crystal & space group & theory & optical birefringence (λ → ∞) \\
\hline
CoCO3 & R-3c & ML-r²SCAN+U shifted to the HSE06 gap & 0.221 \\